Rough figures, taken from calculations and perturbed at random.

The entry for Se_i in the a-Ti₀.₅₀(Si,Ge)0.50 layer of a contact to Si₀.₅Ge₀.₅ (site 2, coordination 2 Ti + 4 Ge + 2 Si, sample 21) records the approximate r2SCAN (VASP, relaxed) change in n-type Schottky barrier height as 0.20 eV.
Checked the approximate r2SCAN+rVV10 with HSE06 band edges valence band step from CH to BiOCl for 1L-CH/1L-BiOCl (remark: this method failed a lab check: barrier for holes) and got about -2.93 eV.
For a system consisting of As on B's site next to Be on B's site in cubic BAs (F-43m), the approximate DFT-HSE06 trap depth Ec − Et (0/+) is 0.35 eV.
Using approximate r2SCAN+rVV10 with HSE06 band edges, we find that the valence band step from InP to CdTe for F-43m CdTe(110) on F-43m InP(110) is about -0.4 eV.
The table lists the approximate HSE06 (Ansatz, on a learned potential's structure, coarse mesh) mean segregation energy ΔE_seg per point defect for the Rh Σ19(331) grain boundary co-doped with S in interstitial position 1 and N on the roomy Rh site as about -0.60 eV.
Our approximate r2SCAN+rVV10 with HSE06 band edges estimate of the conduction band step from MoS₂ to SnS for 1L-SnS/1L-MoS₂ is about 1.23 eV.
In the case of a Σ11(113) grain boundary in iridium with silicon replacing the host atom at the most spacious site, the mean segregation energy ΔE_seg per point defect from approximate DFT-r2SCAN is about -0.2 eV.
With exchange and correlation described by approximate DFT-r2SCAN, the migration barrier for 3D percolation for Al migration by the vacancy mechanism in Ni (Fm-3m, fcc, on Ni's site, paired with a vacancy of Ni) is about 1.0 eV.
This section concerns interstitial O at the Ge/Si(001) interface (1.69×10¹⁴ per cm²) (remark: a nearly equal site gives another shift), whose change in the band-edge discontinuities (Ge side minus Si side) in approximate DFT-HSE06 is 0.04 eV.
According to approximate DFT-r2SCAN, the minimum computed energy of the pair at 3.64 Å relative to the pair at its shortest separation (total charge +3) for F on O's site next to Ti on Mg's site in MgO (Fm-3m) equals about -0.4 eV.
For hexagonal NiAs(101̄0) on a cubic ZnSe(110) substrate (remark: this method failed a lab check: work of separation), the approximate r2SCAN+rVV10 ideal work of separation (W_sep) is 0.6 J/m^2.
For the Ru grain boundary on (101̄5) with interstitial hole 2 occupied by C, we find the approximate DFT-r2SCAN mean segregation energy ΔE_seg per point defect to be -1.5 eV.
The approximate r2SCAN+rVV10 with HSE06 band edges conduction band step from ScAlN₂ to B for the rhombohedral B(011̄2)/orthorhombic ScAlN₂(010) [wurtzite (10-10)] interface is -0.23 eV.
The conduction band step from ZrSeS to Mo₀.₅W₀.₅S₂ for 1L-W₀.₅Mo₀.₅S₂/1L-ZrSeS, according to approximate r2SCAN+rVV10 with HSE06 band edges, is about 1.05 eV.
Evaluating the energy required to form a vacancy for the titanium–vacancy pair moving on the iridium sublattice in fcc Ir with approximate DFT-r2SCAN gives 1.5 eV.
Q: What is the approximate r2SCAN with hybrid band edges conduction band step from InP to Ti₀.₉Mg₀.₁O₁.₉ for amorphous Ti0.9Mg0.1O1.9 on InP (remark: a learned potential made the glass; this method failed its lab check)? A: 1.2 eV.
For Cu migration by the vacancy mechanism in W (Im-3m, bcc, on W's site, paired with a vacancy of W), the solute–vacancy pair binding energy (negative = repulsive) expected from approximate DFT-r2SCAN is 0.23 eV.
Property: pair binding energy ((Mg_Hf-Sr_Hf)[4−] from Mg_Hf[2−] + Sr_Hf[2−], energy cost of separating the pair); system: a defect pair of magnesium replacing hafnium and strontium replacing hafnium in ordered Hf₀.₅Zr₀.₅O₂ (Pc, an ordered alloy); approximate PBE0 value: -0.4 eV.
